Estimated by a model fitted to DFT

Crystal & Theory & Remark & Work of separation [J/m²] \\
\hline
P63/mmc Sr(10-11) on R-3m RbHoSe2(10-11) & estimated r2SCAN+rVV10 & this method failed a lab check: work of separation & 0.9 \\